{"formula": "triclinic Ru₂Ca₇O₁₂", "sg": "P-1", "xc": "ML-r2SCAN", "conduction-band density-of-states effective mass [mₑ]": 9.2}
{"formula": "Fr2KGdCl6", "sg": "Fm-3m", "xc": "ML-r²SCAN+rVV10", "conduction-band density-of-states effective mass [mₑ]": 27}
{"formula": "monoclinic CoGa₄O₈", "sg": "C2/m", "xc": "ML-r²SCAN+U", "conduction-band density-of-states effective mass [mₑ]": 13.5}
{"formula": "monoclinic MoK₂Br₄F₂", "sg": "C2/m", "xc": "ML-r²SCAN+U+rVV10", "conduction-band density-of-states effective mass [mₑ]": 9.9}
{"formula": "K3NaMg2Si2O8", "sg": "P-4", "xc": "ML-r²SCAN+rVV10", "conduction-band density-of-states effective mass [mₑ]": 0.47}
{"formula": "orthorhombic TaAg₃S₄", "sg": "Pmn2₁", "xc": "ML-r²SCAN+rVV10", "conduction-band density-of-states effective mass [mₑ]": 2.12}
{"formula": "monoclinic Mo₃Fe₂Na₂₀O₂₅", "sg": "C2/c", "xc": "ML-r2SCAN", "conduction-band density-of-states effective mass [mₑ]": 11.2}
{"formula": "LiBe4V3N8", "sg": "P-4", "xc": "ML-r2SCAN", "conduction-band density-of-states effective mass [mₑ]": 1.76}
{"formula": "C16H28Zr2O10PtSe4", "sg": "P-1", "xc": "ML-r²SCAN+rVV10", "conduction-band density-of-states effective mass [mₑ]": 6.1}
{"formula": "trigonal ordered SiSe₀.₅S₀.₅", "sg": "P3m1", "xc": "ML-r²SCAN+rVV10", "conduction-band density-of-states effective mass [mₑ]": 1.09}
{"formula": "cubic Sn₃ScPS₃O₄", "sg": "Pn-3m", "xc": "ML-r²SCAN+rVV10", "conduction-band density-of-states effective mass [mₑ]": 1.63}
{"formula": "Ho2TeSe2", "sg": "P3121", "xc": "ML-r²SCAN+rVV10", "conduction-band density-of-states effective mass [mₑ]": 1.17}
{"formula": "monoclinic C₁₂H₁₄F₄O₂", "sg": "P2₁/c", "xc": "ML-r²SCAN+rVV10", "conduction-band density-of-states effective mass [mₑ]": 7.3}
{"formula": "hexagonal Al₂Zn₃BaO₇", "sg": "P6₃mc", "xc": "ML-r2SCAN", "conduction-band density-of-states effective mass [mₑ]": 0.36}
{"formula": "orthorhombic PdFr₂Se₂", "sg": "Immm", "xc": "ML-r²SCAN+rVV10", "conduction-band density-of-states effective mass [mₑ]": 2.9}
{"formula": "cubic LiCaF₃", "sg": "Pm-3m", "xc": "ML-r²SCAN+U", "conduction-band density-of-states effective mass [mₑ]": 0.74}
{"formula": "Rb2Hg2PtCl8", "sg": "C2/m", "xc": "ML-r²SCAN+rVV10", "conduction-band density-of-states effective mass [mₑ]": 3.5}
{"formula": "C5H4N2O7U", "sg": "P21/c", "xc": "ML-r²SCAN+rVV10", "conduction-band density-of-states effective mass [mₑ]": 24.0}
{"formula": "BaZnClF3", "sg": "Cmc21", "xc": "ML-r2SCAN", "conduction-band density-of-states effective mass [mₑ]": 0.47}
{"formula": "monoclinic MnKCsBr₄", "sg": "P2₁/m", "xc": "ML-r²SCAN+U+rVV10", "conduction-band density-of-states effective mass [mₑ]": 0.40}
{"formula": "Tl2Sn2Ge2O7", "sg": "P21", "xc": "ML-r2SCAN", "conduction-band density-of-states effective mass [mₑ]": 1.12}
{"formula": "tetragonal La₂SrO₂F₄", "sg": "I4/mmm", "xc": "ML-r2SCAN", "conduction-band density-of-states effective mass [mₑ]": 3.1}
{"formula": "rhombohedral AsF", "sg": "R-3m", "xc": "ML-r²SCAN+rVV10", "conduction-band density-of-states effective mass [mₑ]": 1.18}
{"formula": "Cs8Pd4SeS7", "sg": "P-421m", "xc": "ML-r2SCAN", "conduction-band density-of-states effective mass [mₑ]": 3.4}